Surrogate-model predictions (not first-principles results):

Q: What does ML-r2SCAN meta-GGA give for LiPd2Cu2 (I4/mmm)?
A: The elastic tensor component C12 is 93 GPa.

Q: What does ML-r2SCAN meta-GGA give for Pu2Al6Pb (P6_222)?
A: The elastic tensor component C12 is 42 GPa.

Task: estimate the ML-r2SCAN meta-GGA result for GdZrF7 (P2_1).
Answer: elastic tensor component C12 32 GPa

Q: What does ML-r2SCAN meta-GGA give for Hf3MoAl3Si2 (P-62m)?
A: The elastic tensor component C12 is 100 GPa.